A fitted model's guesses (not first-principles results)

ML-r²SCAN with HSE06 band edges run on BaSiF₆ (R-3m, No. 166), chlorine substitutional on fluorine (ClF), growth conditions most conducive to defect formation (remark: further charges may be stable) finished: E_form (E_F at midgap) = 1.10 eV
an ML model of a dielectric-dependent hybrid with spin–orbit coupling run on sodium antimonate/PbZr₀.₂₅Ti₀.₇₅O₃ heterojunction, coherently strained to (001)-oriented SrTiO₃ (remark: this method failed a lab check) finished: hole barrier from NaSbO₃ into PbZr₀.₂₅Ti₀.₇₅O₃ = -1.92 eV